Rough figures, taken from calculations and perturbed at random.

Note on Na on Ca's site next to a vacancy of Ca in CaF2 (Fm-3m) (remark: the host may rearrange around Na_Ca–v_Ca(0); the host may rearrange around v_Ca(0)): binding energy (positive if they attract) (between neutral defects) with approximate DFT-HSE06 is about 1.1 eV.
The binding energy (positive if they attract) (between neutral defects) obtained with approximate DFT-HSE06 for Be on Ga's site next to Zr on Ga's site in β-Ga2O3 (C2/m) is about 3.89 eV.
Going by approximate DFT-HSE06, the binding energy (positive if they attract) (between neutral defects) for the W_Hf–Mg_Hf center in baddeleyite-type hafnium oxide should be 4.59 eV.
The approximate DFT-HSE06 number for the binding energy (positive if they attract) (between neutral defects) of the V_W–O_S center in tungstenite (tungsten disulfide) (P63/mmc) is 0.2 eV.
We consider the Ta_Mo–P_S center in 2H-molybdenum disulfide (P63/mmc), for which the approximate DFT-HSE06 binding energy (positive if they attract) (between neutral defects) is -0.24 eV.
With exchange and correlation described by approximate DFT-HSE06, the binding energy (positive if they attract) (between neutral defects) for the F_i–F_i center in monoclinic zirconia (remark: the host may rearrange around F_i–F_i(0); the host may rearrange around F_i(0); F_i can rearrange into a lower defect) is 1.0 eV.
Our approximate DFT-HSE06 estimate of the binding energy (positive if they attract) (between neutral defects) for the Sn_Zn–Si_Zn center in wurtzite zinc oxide (P63mc) is about 0.7 eV.
For Ge on In's site next to Mo on In's site in bixbyite In2O3 (Ia-3), the binding energy (positive if they attract) (between neutral defects) at the approximate DFT-HSE06 level of theory is -0.9 eV.
The approximate DFT-HSE06 value of the binding energy (positive if they attract) (between neutral defects) for Ca on Y's site next to a vacancy of O in cubic Y2O3 (Ia-3) is about 4.19 eV.
System: the V_O–V_Ge center in hexagonal germanium dioxide (remark: the host may rearrange around v_Ge–v_O(0); v_Ge–v_O(0) may not be converged; v_Ge–v_O can rearrange into a lower defect; v_Ge can rearrange into a lower defect); functional: approximate DFT-HSE06; binding energy (positive if they attract) (between neutral defects): about 3.40 eV.
The entry for the Ta_Zr–N_O center in monoclinic zirconia records the approximate DFT-HSE06 binding energy (positive if they attract) (between neutral defects) as about 3.61 eV.
In approximate DFT-HSE06, the binding energy (positive if they attract) (between neutral defects) associated with the Ge_Zr–Al_Zr center in baddeleyite (zirconia) is 0.32 eV.
